Machine-learning estimates, not calculations

Zn(0001) bonded to PbO(001) by surrogate r²SCAN+rVV10 (remark: this method failed a lab check: a work of adhesion's change between two substrates) => ideal work of separation (W_sep) 0.35 J m-2
NiGe(101)/V2AlC(10-10) by surrogate r²SCAN+rVV10 => separation work 2.35 J m-2
Pbcn W2C(010) on Pnma GdAlO3(110) by surrogate r²SCAN+rVV10 (remark: this method failed a lab check: work of separation) => separation work 2.6 J m-2
P6222 NbGe2(10-11) on Fm-3m SrO(100) by surrogate r²SCAN+rVV10 (remark: this method failed a lab check: work of separation) => separation work 1.03 J m-2
P63/mmc Ti2AlC(0001) on Pnma CaH2(001) by surrogate r²SCAN+rVV10 (remark: this method failed a lab check: work of separation) => separation work 1.77 J m-2
tetragonal MoO2(100)/Pd2Si(0001) by surrogate r²SCAN+rVV10 => separation work 1.37 J m-2
Mg(0001)/SrTe(100) by surrogate r²SCAN+rVV10 (remark: this method failed a lab check: work of separation) => separation work 0.4 J m-2
LaRu2(111)/NaI(100) by surrogate r²SCAN+rVV10 (remark: this method failed a lab check: work of separation) => separation work 0.64 J m-2
FeRh(100)/Pt3Ge(211) by surrogate r²SCAN+rVV10 => separation work 4.21 J m-2
TbHg(111)/MgAl2Se4(0001) by surrogate r²SCAN+rVV10 (remark: this method failed a lab check: work of separation) => separation work 0.95 J m-2
Cmc21 Gd3GaO6(110) on P-3m1 CaCd2Sb2(10-11) by surrogate r²SCAN+rVV10 => separation work 0.69 J m-2
Pd2B(101)/Cu(110) by surrogate r²SCAN+rVV10 => separation work 3.1 J m-2
Pt(001) on Si-ended RuSi(111) (caesium chloride structure) by surrogate r²SCAN+rVV10 (remark: this method has passed no lab check, and failed one on pairs that react) => ideal work of separation (W_sep) 4.57 J m-2
P4/mmm Sr2Nb5O9(001) on I41/amd Sn(110) by surrogate r²SCAN+rVV10 => separation work 1.18 J m-2
I4/mmm Y2BiO2(101) on P63/mmc AuSn(0001) by surrogate r²SCAN+rVV10 => separation work 1.49 J m-2
Cr3C2(001)/LaSF(101) by surrogate r²SCAN+rVV10 (remark: this method failed a lab check: work of separation) => separation work 1.71 J m-2
Fd-3m YRh2(100) on Fm-3m Al(110) by surrogate r²SCAN+rVV10 => separation work 3.95 J m-2
Au(100)/tetragonal HfO2(001) by surrogate r²SCAN+rVV10 (remark: this method failed a lab check: work of separation) => separation work 0.66 J m-2
KO(010)/NaI(100) by surrogate r²SCAN+rVV10 => separation work 0.41 J m-2
Mo3Si(100)/Rb2SnCl6(110) by surrogate r²SCAN+rVV10 (remark: this method failed a lab check: work of separation) => separation work 1.17 J m-2
Au(111)/Pd7Se4(010) by surrogate r²SCAN+rVV10 => separation work 1.96 J m-2
Fd-3m ZrW2(110) on P63/mmc Tb(0001) by surrogate r²SCAN+rVV10 => separation work 3.79 J m-2
Mg(0001) on Na2O(111) (antifluorite structure) by surrogate r²SCAN+rVV10 (remark: this method failed a lab check: a work of adhesion's change between two substrates) => ideal work of separation (W_sep) 0.28 J m-2
P6/mmm YbSi2(10-11) on Fd-3m LaPt2(110) by surrogate r²SCAN+rVV10 => separation work 2.57 J m-2